Machine-learning estimates, not calculations

When a defect pair of a Ge dopant on a Ga site and a Cu dopant on a Ga site in wurtzite gallium mononitride [P6_3mc, No. 186] is calculated with ML-estimated DFT-HSE06 (remark: shallow levels aren't counted), the (0/-1) defect level above the top of the valence band is 1.34 eV. When Si on Hf's site next to interstitial C in monoclinic HfO2 [P21/c] is calculated with surrogate DFT-HSE06, the association energy (Si_Hf⁻² + C_i⁻² -> (Si_Hf-C_i)⁻⁴, > 0 is attractive) is 0.85 eV. We ran ML-DFT-HSE06 on vanadium migration by the interstitial mechanism in Si2N2O [Cmc21] (orthorhombic, charge 0) and found that its migration barrier is 0.61 eV. We ran ML-estimated DFT-r2SCAN on Hf_i migration in bulk 2H-tungsten(IV) sulfide [P6_3/mmc, No. 194] (+1 charge state) and found that its migration barrier is 1.73 eV.